At the ML-r²SCAN+rVV10 with HSE06 band edges level, O vacancy in W2OS3 (space group Pm) (in the growth that favours it most) (remark: further charges may be stable) shows a defect formation energy of the 0 charge state for E_F at the valence band edge of 1.56 eV. At the ML-r²SCAN with HSE06 band edges level, K at the Cs position (KCs) in AgThCsPo3 (space group Cmcm) (optimal growth conditions for forming the defect) (remark: further charges may be stable) shows a defect formation energy of the 0 charge state for E_F at the valence band edge of 0.15 eV. At the ML-r²SCAN with HSE06 band edges level, Sn at the In position (SnIn) in InScO3 (space group R-3) (optimal growth conditions for forming the defect) (remark: further charges may be stable) shows a defect formation energy of the 0 charge state for E_F at the valence band edge of 1.21 eV. According to ML-r²SCAN+rVV10 with HSE06 band edges, Sb at the Te position (SbTe) in Ge8Te7Se (space group R3m) (optimal growth conditions for forming the defect) (remark: further charges may be stable) has a defect formation energy of the 0 charge state for E_F at the valence band edge of 0.61 eV. At the ML-r²SCAN with HSE06 band edges level, Pb substituting for Er in ErYO6Se (space group I4_1/a, tetragonal) (in the growth limit that most favours this defect) (remark: further charges may be stable) shows a defect formation energy of the 0 charge state for E_F at the valence band edge of 1.24 eV. According to ML-r²SCAN with HSE06 band edges, an O interstitial (O(i)) in Dy16SeS7O16 (space group P-3m1) (optimal growth conditions for forming the defect) (remark: further charges may be stable) has a defect formation energy of the 0 charge state for E_F at the valence band edge of 1.84 eV. According to ML-r²SCAN with HSE06 band edges, Al at the Be position (AlBe) in ZnBeP4 (space group C222_1) (optimal growth conditions for forming the defect) (remark: further charges may be stable) has a defect formation energy of the 0 charge state for E_F at the valence band edge of 1.37 eV. According to ML-r²SCAN with HSE06 band edges, Si at the N position (SiN) in NbSr2N3 (space group C2/c) (optimal growth conditions for forming the defect) (remark: further charges may be stable) has a defect formation energy of the 0 charge state for E_F at the valence band edge of 2.95 eV. At the ML-r²SCAN with HSE06 band edges level, Re on W's site in CaWN2 (space group P63/mmc) (in the growth that favours it most) (remark: further charges may be stable) shows a defect formation energy of the 0 charge state for E_F at the valence band edge of 1.38 eV. At the ML-r²SCAN with HSE06 band edges level, N at the Se position (NSe) in ullmannite-type IrBiSe (optimal growth conditions for forming the defect) (remark: further charges may be stable) shows a defect formation energy of the 0 charge state for E_F at the valence band edge of 4.17 eV. At the ML-r²SCAN+rVV10 with HSE06 band edges level, Ca at the Ag position (CaAg) in GaBeAgS3 (space group Cm) (optimal growth conditions for forming the defect) (remark: further charges may be stable) shows a defect formation energy of the 0 charge state for E_F at the valence band edge of 2.98 eV. According to ML-r²SCAN with HSE06 band edges, an As monovacancy (VAs) in In2SrSiAs4 (space group I-42m) (optimal growth conditions for forming the defect) (remark: further charges may be stable) has a defect formation energy of the 0 charge state for E_F at the valence band edge of 1.80 eV. According to ML-r²SCAN with HSE06 band edges, In at the Si position (InSi) in Y2SiO5 (space group C2/c) (optimal growth conditions for forming the defect) (remark: further charges may be stable) has a defect formation energy of the 0 charge state for E_F at the valence band edge of 2.95 eV. At the ML-r²SCAN+rVV10 with HSE06 band edges level, the H interstitial (H(i)) in CdMg2Se3 (space group Cc) (optimal growth conditions for forming the defect) (remark: further charges may be stable) shows a defect formation energy of the 0 charge state for E_F at the valence band edge of 2.71 eV. At the ML-r²SCAN+rVV10 with HSE06 band edges level, In at the Cd position (InCd) in SnCdCu2TeSe3 (space group Cm) (optimal growth conditions for forming the defect) (remark: further charges may be stable) shows a defect formation energy of the 0 charge state for E_F at the valence band edge of 0.45 eV. At the ML-r²SCAN with HSE06 band edges level, N at the S position (NS) in tetragonal Cu2S (optimal growth conditions for forming the defect) (remark: further charges may be stable) shows a defect formation energy of the 0 charge state for E_F at the valence band edge of 3.62 eV. At the ML-r²SCAN with HSE06 band edges level, Sr at the Al position (SrAl) in Al2Ca3As4 (space group C2/c) (optimal growth conditions for forming the defect) (remark: further charges may be stable) shows a defect formation energy of the 0 charge state for E_F at the valence band edge of 2.13 eV. At the ML-r²SCAN with HSE06 band edges level, Al at the Zn position (AlZn) in Zn3CaO4 (space group Cm) (optimal growth conditions for forming the defect) (remark: further charges may be stable) shows a defect formation energy of the 0 charge state for E_F at the valence band edge of 0.31 eV. At the ML-r²SCAN with HSE06 band edges level, a Mo interstitial (Mo(i)) in MoAg2Cu2O5 (space group Cm) (optimal growth conditions for forming the defect) (remark: further charges may be stable) shows a defect formation energy of the 0 charge state for E_F at the valence band edge of 5.55 eV. According to ML-r²SCAN with HSE06 band edges, V on Ca's site in SrCaO2 (space group I41/amd) (in the growth that favours it most) (remark: further charges may be stable) has a defect formation energy of the 0 charge state for E_F at the valence band edge of 1.67 eV. According to ML-r²SCAN with HSE06 band edges, interstitial H in ZrGe7F32 (space group I-43m) (in the growth that favours it most) (remark: further charges may be stable) has a defect formation energy of the 0 charge state for E_F at the valence band edge of 2.25 eV. According to ML-r²SCAN with HSE06 band edges, Pu at the Zn position (PuZn) in Zn2HgMgS4 (space group I-42m) (optimal growth conditions for forming the defect) (remark: further charges may be stable) has a defect formation energy of the 0 charge state for E_F at the valence band edge of 1.35 eV. At the ML-r²SCAN+rVV10 with HSE06 band edges level, La on a lattice site (LaSi) in Si (space group Cmce) (optimal growth conditions for forming the defect) (remark: further charges may be stable) shows a defect formation energy of the 0 charge state for E_F at the valence band edge of 3.63 eV. At the ML-r²SCAN+rVV10 with HSE06 band edges level, a Se antisite on the Tl site (SeTl) in Tl4YSb3Se9S3 (space group Pnma) (optimal growth conditions for forming the defect) (remark: further charges may be stable) shows a defect formation energy of the 0 charge state for E_F at the valence band edge of 1.04 eV.